TaSb₂HRh₂S₉ (P1̄) by ML-DFT-r2SCAN => E_f -0.60 eV/atom
a-Ge₃₃Zn₉Te₁₃Se₄₅ by ML-r²SCAN+rVV10 (remark: a learned potential made the glass) => ρ 4.76 g/cm^3
Zn₂BaO₃ (Immm), La dopant on a Ba site (La_Ba), in the growth that favours it most by ML-r²SCAN with HSE06 band edges (remark: further charges may be stable) => formation energy for EF in the middle of the band gap -0.02 eV
Mg2Zn2Te3Se (C2), Zn vacancy, in the growth that favours it most by ML-r²SCAN+rVV10 with HSE06 band edges (remark: further charges may be stable) => formation energy for EF in the middle of the band gap 1.09 eV
Ca3Pt4In4 (I-43m) by ML-DFT-r2SCAN => shear elastic modulus 22.2 GPa
Ti₃Si₂N₆(0001) slab (P3̄m1) by ML-DFT-r2SCAN => r²SCAN adsorption energy of O 2.01 eV
Co(0001) deposited on scheelite-type CaMoO₄(112) by ML-r²SCAN+rVV10 with HSE06 band edges => n-type barrier height 0.75 eV
Cu₃Pd₄V₂ (P4̄m2) by ML-DFT-r2SCAN => E_f -0.17 eV/atom